Estimates for ideal, clean interfaces

According to ML-r²SCAN+rVV10, LiPd (10-11)/PdCoO2 (0001) has an ideal work of separation (W_sep) of 3.63 J/m^2.

At the ML-r²SCAN+rVV10 level, MoC (10-10)/NbAs (103) shows an ideal work of separation (W_sep) of 2.4 J/m^2.

According to ML-r²SCAN+rVV10, CoPt (001)/RbCaF3 (100) (remark: this method failed a lab check: work of separation) has an ideal work of separation (W_sep) of 0.6 J/m^2.

At the ML-r²SCAN+rVV10 level, PdSb2 (111)/CoSn2 (110) shows an ideal work of separation (W_sep) of 2.21 J/m^2.

According to ML-r²SCAN+rVV10, R-3 MgPSe3(0001) on Fm-3m BaS(100) has an ideal work of separation (W_sep) of 0.34 J/m^2.

According to ML-r²SCAN+rVV10, La2BiO2 (101)/Ta3B2 (100) has an ideal work of separation (W_sep) of 2.16 J/m^2.

According to ML-r²SCAN+rVV10, YNi2 (100)/HfSi2 (010) has an ideal work of separation (W_sep) of 4.26 J/m^2.

According to ML-r²SCAN+rVV10, Be (0001) on B-terminated AlB2 (0001) (remark: this method has passed no lab check, and failed one on pairs that react) has a separation work of 3.04 J/m^2.